Within ML-r²SCAN, tetragonal NaBeVO4 (I-4, #82) is found to have a cohesive energy of 5.60 eV/atom.
Bi(0001) on SiO2(101) (α-cristobalite structure) was studied in ML-r2SCAN+rVV10 (remark: this method failed a lab check), where its contact angle equals 114 degrees.
Zr3H5N5O (P21/c) was studied in ML-r2SCAN+rVV10, where its volume equals 9.53 Å³ per atom.
rhombohedral FeInH6 (R-3, #148) was studied in ML-r2SCAN+U shifted to the HSE06 gap, where its efficiency of an ideal solar cell 0.5 μm thick by direct absorption equals 4.7 %.